Surrogate-model predictions

Task: estimate the ML-predicted r2SCAN+rVV10 result for P-3m1 CaCd2P2(0001) on P-3m1 MgI2(01-11).
Answer: work of separation 0.49 J/m²

Q: What does ML-predicted r2SCAN+rVV10 give for Cu3Sn(100) deposited on TmIn3(111)?
A: The work of separation is 1.88 J/m².

Q: What does ML-predicted r2SCAN+rVV10 give for V2GaC(0001) deposited on V6C5(0001)?
A: The work of separation is 6.83 J/m².

Q: What does ML-predicted r2SCAN+rVV10 give for TaAs2(20-1) deposited on KCuO2(010) (remark: this method failed a lab check: work of separation)?
A: The work of separation is 0.34 J/m².